Surrogate-model predictions (not calculations).

[ML-r2SCAN+rVV10] orthorhombic GeSeS (I212121), (130) surface plane: ionization energy = 5.96 eV
[ML-r2SCAN] hexagonal BaY(BO3)F2 (P-62c), (0001) surface plane: ionization energy = 5.52 eV
[ML-r2SCAN+rVV10] tetragonal Ag2BeSiS4 (I-4), (102) surface plane: ionization energy = 6.02 eV
[ML-r2SCAN] cubic CsBaNdWO6 (F-43m), (100) surface plane (remark: 4f levels left out): ionization energy = 4.09 eV
[ML-r2SCAN+rVV10] Sc2O2Se (P-3m1), (0001) surface: ionization energy = 5.00 eV
[ML-r2SCAN] rhombohedral rubidium beryllium borate fluoride (R32), (01-15) surface plane: ionization energy = 6.66 eV
[ML-r2SCAN] MgGe2O5 (Pbam), (100) surface: ionization energy = 7.59 eV
[ML-r2SCAN] monoclinic SrZrSn2O7 (P21/c), (100) surface plane: ionization energy = 5.62 eV
[ML-r2SCAN+rVV10] tetragonal In2GeSe (I-42d), (110) surface plane: ionization energy = 4.97 eV
[ML-r2SCAN] triclinic Pt(PO4)(OH) (P-1), (010) surface plane: ionization energy = 7.31 eV
[ML-r2SCAN] Ca2LaYAl2O8 (P21/m), (12-1) surface: ionization energy = 5.61 eV
[ML-r2SCAN] orthorhombic silver(I) iodate (Pnma), (100) surface plane: ionization energy = 5.87 eV